Learned estimates of DFT results for materials that may not exist

When TiSi<sub>2</sub> (010) (Fddd)/InGaZnO<sub>4</sub> (11-20) is calculated with ML-r²SCAN+rVV10 with HSE06 band edges (remark: this method failed a lab check), the n-type Schottky barrier height is 0.0 eV.
We ran ML-r2SCAN on tetragonal Np<sub>4</sub>PuS<sub>10</sub> (I4/m) and found that its estimated E<sub>g</sub> is 0.4 eV.
When orthorhombic BaNpS<sub>3</sub> (Pnma) is calculated with ML-r²SCAN+rVV10, the estimated E<sub>g</sub> is 1.0 eV.
We ran ML-r²SCAN+U on the neutral antimony vacancy in orthorhombic VSb<sub>2</sub>O<sub>5</sub> (Pnma) (Sb-rich chemical potentials) and found that its E<sub>form</sub> is 3.0 eV.
We ran ML-r2SCAN on orthorhombic BaLaMg<sub>6</sub> (Amm2) and found that its estimated E<sub>g</sub> is 0.0 eV.
We ran ML-HSE06 on a (010) slab of monoclinic Cu<sub>2</sub>SiS<sub>3</sub> (Cc) (from the bulk band edges) and found that its VBM depth below vacuum is 5.9 eV.
When monoclinic Lu<sub>4</sub>TaC<sub>4</sub> (C2/m) is calculated with ML-PBEsol, the estimated E<sub>g</sub> is 0.0 eV.
We ran ML-r2SCAN on monoclinic LuLa<sub>3</sub>O<sub>6</sub> (P2<sub>1</sub>/c) and found that its enthalpy of formation is -3.7 eV atom⁻¹.